Estimates only: a machine-learned model predicted what each named method would give, and no value below is a calculation or measurement. Some random noise has been added.

The entry for S on O's site next to interstitial Ag in bixbyite In2O3 (Ia-3) records the ML-predicted HSE binding energy E_b (neutral defects, positive = bound) as about -0.5 eV.
We report the ML-predicted HSE incremental interstitial binding energy for Hf at an interstitial site added to a dopant-vacancy complex of composition Sb3V in diamond-cubic Ge (Fd-3m) (remark: all defects neutral) as about 2.0 eV.
In ML-predicted r2SCAN+rVV10, the relaxed separation energy per unit area associated with Zn(0001) in contact with TaB(111) across an interface containing 4.9 atoms/nm² of H (remark: this method has passed no lab check, and failed one on pairs that react) is 1.73 J/m^2.
According to ML-predicted r2SCAN+rVV10, the relaxed work of adhesion for the interface between Cu(111) and Mo₂N(001) containing O at 0.15 monolayer coverage (remark: this method has passed no lab check, and failed one on pairs that react) equals about 2.3 J/m^2.
Q: What is the ML-predicted r²SCAN bulk-to-interface transfer energy (dopant energy at the best interface site minus that in the semiconductor) for the Sn-on-Si substitution at the interface of Si(110) with an overlayer of NiB (relaxed from COD 9008947) (remark: an idealized interface)? A: about -0.3 eV.
At the ML-predicted r2SCAN+rVV10 level, the work of separation after relaxation for Re(0001) deposited over 8.3e14 atoms/cm² of Si on PdSi(011) (remark: this method has passed no lab check, and failed one on pairs that react) is about 2.7 J/m^2.
Property: pair binding energy for neutral defects (positive means attraction); system: a pair made of an Ag interstitial and substitutional Co in diamond-cubic germanium; ML-predicted HSE value: 1.7 eV.
ML-predicted HSE predicts the binding energy (positive if they attract) (between neutral defects) for the yttrium-iron pair (Y$_{\mathrm{Sc}}$–Fe$_{\mathrm{i}}$) in C-type scandium oxide to be 0.3 eV.
Density functional theory with ML-predicted r²SCAN puts the relaxed work of separation (cost per unit area of detaching the film, with the impurity on the more favourable face) for the Cu(111)/corundum-type In₂O₃(0001) interface with 2.5 atoms/nm² of C (remark: not checked against measurements) at about 1.4 J/m^2.
Estimated pairing energy (neutral defects, positive means attraction) for bromine at the selenium position adjacent to germanium at the zinc position (Br_Se–Ge_Zn) in SeZn (ML-predicted HSE): 1.6 eV.
According to ML-predicted r²SCAN, the impurity-modified work of separation for Au(111) bonded to AlF₃(011̄2) with a sheet density of 4.9e14 S atoms per cm² in between (remark: not checked against measurements) equals 0.2 J/m^2.
Estimated relaxed separation energy per unit area for the Sb(0001)/RuB₂(110) boundary decorated with an amount of Cl equivalent to 1.38 ML (remark: this method has passed no lab check, and failed one on pairs that react) (ML-predicted r2SCAN+rVV10): 0.42 J/m^2.
The short answer is that the ML-predicted HSE association energy (neutral defects, positive = bound) for Mn on Si's site next to Sr on Si's site in 4H-SiC (P63mc) is 1.07 eV.
